orthorhombic chromium orthophosphate (Cmcm, orthorhombic); ML-r2SCAN+U and HSE06; electronic permittivity: 3.5
triclinic Ag2S4SrTi (P-1, triclinic); ML-r2SCAN meta-GGA; static permittivity: 14
MgS0.25Se0.6875Te0.0625/Al0.6875In0.3125As heterojunction, strained to InP (110); ML-HSE06+SOC (remark: this method failed a lab check); hole barrier from the first layer into the second: -1.5 eV
trigonal AlPt2Rh5SiV (P3, trigonal); ML-r2SCAN meta-GGA; energy of formation: -0.6 eV/atom